Estimates, from a fitted model

Columns: ML-estimated atomic volume [Å³ per atom]; ML-estimated Youngs modulus [GPa]
La3Co11B4: 12.76 163
Na2Cu2SeO6 (C2/m, No. 12): 12.88 66
Eu2O(NBr)2 (C2/m): 20.6 55
Zn3OsSe5: 21.9 64
BaB4H3AuO10: 11.45 50.0
RbBa4Bi3O: 38.2 37.5
SrPdSb: 26.5 69
Li2Eu1.45Ta2.76V0.24O10: 11.95 186
Rb2CdSO5: 16.58 46.7
Ba3Co4SbS6O: 21.8 75
Sr6Cd7H26: 13.03 55
Gd4Al12Cr (Im-3m, No. 229): 19.05 140
Y6Mo4Pb2O23: 13.43 121
NaNiSi2: 16.01 109
LaGa13: 19.03 89
Ba0.2Na0.616Li0.084Ta0.8Ti0.3O3: 12.51 172